Estimates, from a fitted model

Columns: ML-estimated lattice constant c [Å]; ML-estimated bulk modulus K [GPa]; ML-estimated Vickers hardness [HV]; ML-estimated average volume per atom [Å^3]
Sr₂Y₃(AsO)₂ [I4/mmm, No. 139]: 17.7 77 551 21.7
Gd0.13Sm2.87Co29Si4B10 [P4/nmm]: 7.8 200 1228 10.82
Fe₄Si₂AsPd [I4/mcm, No. 140]: 6.6 160 700 12.49
Cs₀.₀₂Rb₀.₉₈YbS₂ [R-3m, No. 166]: 24.3 49 216 26.2
NbVCr₂O₈ [I4₁/a, No. 88]: 7.5 150 1323 10.63
SbIr0.92Re0.08C2O2F6 [P-4n2]: 8.4 13 234 16.63
Zr₄Fe [R-3m, No. 166]: 10.9 100 409 20.5
GdW₃B₂ [P6/mmm, No. 191]: 4.97 230 1299 14.04
Sr₀.₉₉₅₅Pr₀.₀₀₃Ti₀.₁₃Zr₀.₈₇O₃ [I4/mcm, No. 140]: 10.1 150 991 13.53
Sr₃Ga₂Cu₂Se₂O₅ [I4/mmm, No. 139]: 20.6 90 463 15.40
Be(ReO4)2 [P-3]: 7.0 25 439 15.17
Zr₀.₆₈Sc₀.₃₂O₁.₉₀₉₁ [P4₂/nmc, No. 137]: 8.0 180 1086 11.33
KTbTe2 [R-3m]: 25.2 30 129 35.3
Ti₀.₈₃₄Al₀.₉₀₂Zr₀.₂₄₂₉S₀.₀₂₁₁ [P4/mmm, No. 123]: 6.6 110 527 17.13
AgHg2InSe4 [I-42m]: 11.4 48 77 27.8
TbAgCaAs₂ [P-3m1, No. 164]: 6.7 61 327 23.3